A fitted model's guesses for materials that may not exist:

We ran ML-DFT (r2SCAN) on AsAg14Au in Amm2 and found that its cohesive energy including spin-orbit coupling is 2.90 eV/atom.